# Output of a DFT surrogate for materials that may not exist (not first-principles results)

formula; space group; method; remark; result
AlThSbO6; P312; ML-r2SCAN+D4; -; ε(0) 15
AuCu/InP(110); -; ML-r2SCAN; -; specific interface energy γ_i 0.7 J/m2
Ba7V2Hf4O21; R-3m; ML-HSE06; -; estimated VBM–CBM gap 2.6 eV
Cd(0001)/single-layer PtTe2 junction; -; ML-r2SCAN+rVV10 with HSE06 band edges; this method failed a lab check; n-type Schottky barrier height 0.5 eV